Al₁₂Bi₂O₂₇Sr₆ (R3, No. 146), at 300 K
functional: ML-r2SCAN
isotopically pure lattice thermal conductivity: 1.5 W/(m K)

As₄Mg₃Si₂ (C2/c, No. 15), at 300 K
functional: ML-r2SCAN
isotopically pure lattice thermal conductivity: 2.7 W/(m K)

AgC₂FeO₆ (R-3, No. 148), at 300 K
functional: ML-r2SCAN+U
isotopically pure lattice thermal conductivity: 3.2 W/(m K)

Dy11Y5O24 (P1), temperature: 300
functional: ML-r2SCAN
mean lattice thermal conductivity with one isotope of each element at 300 K by the Boltzmann equation in r2SCAN: 9 W/(m K)